Estimated by a model fitted to DFT

[ML-predicted r2SCAN+rVV10] KLaO₂(0001) (R3̄m)/GaP(111)A (F4̄3m) junction: ideal work of separation (W_sep) = 0.41 J/m²
[ML-predicted r2SCAN+rVV10] CuPd(110)–NbC(110) (rock salt structure) interface (remark: this method has passed no lab check, and failed one on pairs that react): separation work = 3.68 J/m²
[ML-predicted r2SCAN+rVV10] Fm-3m LiBr(110) on P21/c SrNb2O6(010): ideal work of separation (W_sep) = 0.78 J/m²
[ML-predicted r2SCAN+rVV10] I41md NbP(001) on Pnma Ni2Si(100): ideal work of separation (W_sep) = 4.33 J/m²
[ML-predicted r2SCAN+rVV10] R32 Ni3Se2(10-11) on Pm-3m BaNbO3(100): ideal work of separation (W_sep) = 1.43 J/m²
[ML-predicted r2SCAN+rVV10] I4/mmm Gd2BiO2(103) on R-3m Ba3Nb2O8(01-12) (remark: this method failed a lab check: work of separation): ideal work of separation (W_sep) = 1.12 J/m²
[ML-predicted r2SCAN+rVV10] Pm-3m PbTiO3(110) on Fm-3m LiBr(100): ideal work of separation (W_sep) = 0.65 J/m²
[ML-predicted r2SCAN+rVV10] ZrB₁₂(111) (Fm3̄m)/Bi(0001) (R3̄m) junction: ideal work of separation (W_sep) = 1.1 J/m²